- 4H-SiC(0001)/TiAl2 interface: ML-r2SCAN interface energy 1.6 J/m²
- InAlAs2(110)/VIr3 interface: ML-r2SCAN interface energy 1.1 J/m²
- diamond(110)/NbH2 interface: ML-r2SCAN interface energy 3.5 J/m²
- Si(110)/ScAg4 interface: ML-r2SCAN interface energy 0.6 J/m²
- β-Ga2O3(-201)/NiGe interface: ML-r2SCAN interface energy 1.5 J/m²
- CdSe(000-1)/HfSi2 interface: ML-r2SCAN interface energy -0.4 J/m²
- Lu5Si3 on AlGaN2(000-1): ML-r2SCAN interface energy -0.2 J/m²
- Ga2AsP(001)/In interface: ML-r2SCAN interface energy 0.4 J/m²